At the ML-r²SCAN+rVV10 level, amorphous Ti47Zr31Ta22 oxide (remark: a learned potential made the glass) shows a mean number of nearest neighbours around a cation of 5.98.